Estimates for ideal, clean interfaces

V(110) on YSi(010) (CrB structure) by surrogate r2SCAN+rVV10 (remark: this method has passed no lab check, and failed one on pairs that react) => work of separation 2.6 J/m²
Pm-3m CoGa(110)/Cmce BaB2Se6(001) junction by surrogate r2SCAN+rVV10 (remark: this method failed a lab check: work of separation) => work of separation 0.9 J/m²